Estimates, from a fitted model

For each compound: ML-estimated bandgap [electron volts]; ML-estimated bulk modulus [GPa]
Na0.9Li0.1Cu3O2: 1.9 63
ZrGe0.01Si0.99O4: 7.1 230
K2HgSe2: 2.4 20
La2VCuO6: 1.0 140
LiCuO2: 1.2 70
Si0.98Sn0.02: 1.0 90
Cu2.02Zn0.91Sn1.04S1.2Se2.8: 1.1 64
SrAs0.5P1.5H4O8: 6.2 49
ZnOF: 4.8 120
La0.72Ce0.24FeO3: 2.1 160
Tl2Sn2O7: 2.5 180
LiGa0.7In0.3Te2: 1.8 30
Mg1.37Cd1.63P2: 1.3 62
NaFe4O4: 1.2 120
Tl2K2SeS3: 2.0 22
Na3PS3: 3.5 25
Hg0.4Cd0.6S: 1.6 57
K3Ge7Sb3Se20: 1.9 21
La3Ni1.85Zn0.15O7: 2.3 150
CsK2N: 1.0 16
tetragonal Cu3As0.8Sb0.2S4 (I-42m): 1.2 79
Li2VPS6: 1.6 24
InBi2S3.8Te0.2Cl: 1.5 40
Tl2Sn(SbS3)2: 1.6 25
Gd0.05Sm0.95Br3 (Cmcm): 4.1 28
Rb2Sn(PSe3)2: 2.0 17
Cs6Ca2IrO7: 1.0 39
Li5.8H0.2Zr2O7: 5.4 90
Nb3SeI7: 0.55 25
Ge0.68Te0.2Pb0.32Se0.8: 0.70 37
Al0.29PGa0.71: 2.3 90
CsTb2Rb3Te5: 1.8 19